S6 Sc1 Sn2 U1 (space group #55) / ML-DFT-r2SCAN / electron mass parallel to the c-axis 4.6 m_0
olivine-type lithium tetrachlorozincate / ML-DFT-r2SCAN / electron mass parallel to the c-axis 0.53 m_0
P1 Rb1 S4 Sr1 (space group #18) / ML-r2SCAN+rVV10 / electron mass parallel to the c-axis 1.26 m_0
B6 Ba6 Cr1 O18 Sc1 (space group #148) / ML-r2SCAN+U / electron mass parallel to the c-axis 9.3 m_0